Formula	Space group	System	Method	Remark	Result
arsenic in copper at 800 K	-	-	ML-r2SCAN	-	ΔG_seg at grain boundaries -0.58 eV
amorphous S0.7Si0.15Sb0.15	-	-	ML-r2SCAN+D3	a learned potential made the glass	formation energy -0.35 eV atom⁻¹
MgIn2O4 (magnesium indium oxide)	Fd-3m	native In interstitial	ML-r2SCAN with HSE06 band edges	further charges may be stable	(1+/0) charge transition level above the VBM 3.61 eV
Fr2K4Zn2O5 (francium potassium zinc oxide)	C2/m	(20-1) face, from the bulk band edges	ML-HSE06	-	ionisation energy 2.83 eV
ZrSnSe3 (zirconium tin selenide)	C2/m	F substitutional on Se	ML-r2SCAN with HSE06 band edges	further charges may be stable	(1+/0) charge transition level above the VBM 0.85 eV
amorphous Ga36S30Te23Se11	-	-	ML-r2SCAN+rVV10	a learned potential made the glass	E 32.5 GPa
Li3P7 (trilithium heptaphosphide)	P212121	-	ML-r2SCAN and r2SCAN+rVV10	-	static k value 10.8
CaCd4O5 (calcium cadmium oxide)	P-6m2	-	ML-r2SCAN	-	static k value 12.6
Na2CdSnSe3 (sodium cadmium tin selenide)	C2/c	-	ML-r2SCAN	-	effective mass of electrons 0.44 mₑ
CdS(0001) contacted by LaNi3	-	-	ML-r2SCAN with HSE06 band edges	this method failed a lab check	barrier height ΦBn -0.46 eV
F-43m HfPdSn(100) on F-43m InP(110)	-	-	ML-r2SCAN+rVV10 with HSE06 band edges	-	valence band offset Ev(HfPdSn) − Ev(InP) 0.82 eV
amorphous La0.51Nb0.32Ta0.17O1.99	-	-	ML-r2SCAN+rVV10	a learned potential made the glass	E 80 GPa